Machine-learning estimates for known or invented materials (not simulated directly):

According to ML-r²SCAN, GdRhPdSi2 (I-4m2, no. 119) has an incompressibility of 150 GPa.

According to ML-r²SCAN, a-Zr0.84P0.16 (remark: a learned potential made the glass) has an energy of formation from the elements of -0.42 eV per atom.

At the ML-r²SCAN+rVV10 level, tetragonal CuInSe2(101) with a tetragonal SnO2(101) overlayer (remark: this method failed a lab check) shows a work of separation per unit area of 0.94 J/m².

At the ML-HSE06 level, FeTiB2O6 (P1, no. 1) shows an estimated energy band gap of 2.34 eV.

According to ML-r²SCAN+rVV10, HoPTeSe3 (P-1, no. 2) has an effective mass of a hole (m*h) of 1.08 m0.

According to ML-HSE06, Cs4Hf5In2WO19 (P-1, no. 2) has an estimated energy band gap of 3.87 eV.

According to ML-r²SCAN with HSE06's shift, melt-quenched amorphous La0.87Nb0.13Ox (remark: a learned potential made the glass; this method failed a lab check) has an estimated Tauc optical gap of 4.64 eV.

At the ML-r²SCAN level, Ti5CoGe5Rh8 (Immm, no. 71) shows an ωp of 2.04 eV.

At the ML-r²SCAN level, Al10Co2Cu6Au (Pmmn) shows an estimated energy band gap of 0.00 eV.

At the ML-r²SCAN+rVV10 with HSE06 band edges level, monolayer α-In2Se3 (octahedral In down) on VN(100) (remark: this method failed a lab check) shows a ΦBn of -0.50 eV.

According to ML-r²SCAN, melt-quenched amorphous Sn0.74Sc0.22Ga0.04Ox (remark: a learned potential made the glass) has a total dielectric constant (electronic + ionic) of 15.2.

At the ML-r²SCAN level, largely disordered LuIn on a-ZrO2 (remark: a learned potential made the glass) shows an unrelaxed interfacial separation energy per unit area of 4.00 J/m².

At the ML-HSE06 level, Zn on Cu's site in Cu2HgGeSeS3 (Cm) (remark: further charges may be stable) shows a donor level (+/0) above Ev of 0.92 eV.

According to ML-r²SCAN, CdZnAl3As3S2 (Cmc21, no. 36) has an incompressibility of 70 GPa.

According to ML-r²SCAN+rVV10 with HSE06 band edges, the hexagonal LiO(11-20)/hexagonal MoSe2(0001) heterointerface has a VBO (LiO relative to MoSe2) of -0.86 eV.

At the ML-HSE06 + spin-orbit coupling level, CdS0.5625Se0.4375/In0.125Al0.625Ga0.25As on InP(001) (remark: this method failed a lab check) shows a CBO (In0.125Al0.625Ga0.25As relative to CdS0.5625Se0.4375) of 0.86 eV.

At the ML-HSE06 + spin-orbit coupling level, the In0.5625Al0.4375As0.375Sb0.625/In0.25Al0.75As0.625Sb0.375 interface grown on In0.75Al0.25As(110) (remark: this method failed a lab check) shows a VBO (In0.5625Al0.4375As0.375Sb0.625 relative to In0.25Al0.75As0.625Sb0.375) of 0.46 eV.

At the ML-r²SCAN with hybrid band edges level, amorphous N0.6Ta0.4O2.5 on GaN (remark: a learned potential made the glass; this method failed a lab check) shows a CBO (N0.6Ta0.4O2.5 relative to GaN) of 1.49 eV.

According to ML-r²SCAN, YWN3 (Cmcm) has an optical permittivity ε_opt of 7.50.

According to ML-r²SCAN, CaY2O4 (Pnma) has a shear modulus of elasticity of 62 GPa.

According to ML-r²SCAN+rVV10 with HSE06 band edges, the Ga(010)–AlPO4(10−12) interface has a ΦBn of 2.91 eV.

At the ML-HSE06 level, Hg3Pd4Al2Se12 (C2/m) shows an estimated energy band gap of 0.34 eV.

According to ML-r²SCAN+rVV10, AgIn3As2Te2(114) surface (P-4m2, no. 115) (from the bulk band edges) has a VBM depth below vacuum of 4.95 eV.

At the ML-HSE06 level, Ca3ZrSe4 (P3m1, no. 156) shows an estimated energy band gap of 0.39 eV.

At the ML-r²SCAN+rVV10 level, melt-quenched amorphous Ta0.55B0.28Te0.17Ox (remark: a learned potential made the glass) shows an energy of formation from the elements of -2.57 eV per atom.

According to ML-r²SCAN with HSE06 band edges, CoAl on InGaAs2(001) (remark: this method failed a lab check) has a ΦBn of -0.08 eV.

According to ML-r²SCAN, TiMnFeCuB2 (Cmcm, no. 63) has an E_form of -0.41 eV per atom.

According to ML-r²SCAN, Lu2Nb7Ni14B6 (P-42m, no. 111) has an E_form of -0.43 eV per atom.

According to ML-r²SCAN, SrSiN2(110) surface (I-42d, no. 122) has a VBM depth below vacuum of 3.86 eV.

According to ML-r²SCAN+rVV10, Ba3H5I (P-6m2, no. 187) has a shear modulus of elasticity of 20.2 GPa.

At the ML-r²SCAN level, Pd2OsIn(110) surface (Fm-3m, no. 225) shows an E_vac − EF of 4.75 eV.

At the ML-HSE06 level, Be2Si5O12 (C2, no. 5) shows an optical permittivity ε_opt of 2.32.